A: Li9Ca3InSb3As3 has an ML-estimated fundamental band gap of 1.0 eV.